Estimates, from a fitted model

For each compound: ML-estimated a lattice parameter [nm]; ML-estimated melting point [K]; ML-estimated Debye temperature [K]; ML-estimated formation energy [eV/at.]; ML-estimated thermal conductivity k [W/m·K]
rhombohedral V<sub>3</sub>In<sub>1.1</sub>Sn<sub>0.9</sub>S<sub>2</sub> (space group R-3m) | 0.69, 1370, 310, -0.65, 1.8
hexagonal LiSi<sub>6</sub> (space group P6<sub>3</sub>/mmc) | 0.95, 1158, 570, -0.07, 17
hexagonal EuRh<sub>3</sub>V<sub>2</sub> (space group P6/mmm) | 0.609, 1667, 300, -0.46, 14
cubic Ce<sub>6</sub>Cd<sub>17</sub>Pt<sub>6</sub> (space group I-43m) | 0.84, 1272, 180, -0.58, 15
EuNi2In2 (space group P4/nmm) | 0.492, 1206, 210, -0.39, 23
Li1.884Ni0.0269Fe0.0115O (space group Fm-3m) | 0.561, 1488, 870, -2.00, 10
Pt21Al6Sb2 (space group Fm-3m) | 0.562, 1655, 260, -0.65, 13
tetragonal RbRu<sub>4</sub>O<sub>8</sub> (space group I4/m) | 0.96, 1496, 380, -1.23, 3.9
cubic NbFe<sub>0.8</sub>Os<sub>0.2</sub>Sb (space group F-43m) | 0.628, 1787, 350, -0.33, 9
cubic BeAgP (space group F-43m) | 0.540, 1342, 360, -0.19, 4.4
cubic Na<sub>2</sub>SnF<sub>6</sub> (sodium hexafluorostannate(IV)) (space group Fm-3m) | 0.71, 1009, 300, -2.90, 3.3
cubic LaCr<sub>4</sub>Si<sub>3</sub>P<sub>9</sub> (space group Im-3) | 0.87, 1568, 460, -0.58, 3.5
BaFeSn (space group P4/nmm) | 0.460, 1214, 180, -0.35, 1.9
hexagonal NbOs<sub>6</sub>P<sub>4</sub> (space group P-6m2) | 0.569, 2100, 360, -0.38, 15
hexagonal Zr<sub>5</sub>Al<sub>1.37</sub>Si<sub>1.63</sub> (space group P6<sub>3</sub>/mcm) | 0.79, 2086, 380, -0.74, 10
K6AsO5Cl (space group F-43m) | 1.01, 1118, 270, -1.86, 1.3